Estimates from a network trained on simulations for materials that may not exist (not first-principles results):

Calculations on Ni14CdZnO16 (R3) with ML-HSE06 hybrid DFT yield an ε_inf of 4.93.
Calculations on the InxGa1−xAs (x = 0.625)/InAs1−xPx (x = 0.375) heterojunction, coherently strained to (001)-oriented InP with ML-HSE06 + SOC (remark: this method failed a lab check) yield a band offset VBM(In0.625Ga0.375As) − VBM(InAs0.625P0.375) of 0.08 eV.
With ML-r²SCAN+rVV10, we obtain for R-3m HgIn (11-20) on a P63/mmc molybdenum disulfide (0001) substrate (remark: this method failed a lab check) a W_sep of 0.41 J m⁻².
With ML-r2SCAN meta-GGA, we obtain for Ge4Lu2Pd (Amm2, orthorhombic) an intraband plasma frequency of 4.29 eV.
With ML-G0W0 with spin-orbit coupling, we obtain for La2O11PdWZn2 (Cm, monoclinic) an estimated band gap Eg of 1.99 eV.
Calculations on RbTiO(NO3)3 (Cc) with ML-r²SCAN+rVV10 yield an estimated band gap Eg of 2.99 eV.
Calculations on Ag8Al2BaSbSe12 (I-42m, tetragonal) with ML-r2SCAN meta-GGA yield a shear modulus μ of 12.6 GPa.
Calculations on a Sc2Pt contact to zinc sulfide (001) with ML-r2SCAN meta-GGA yield an interfacial energy σ of -0.92 J m⁻².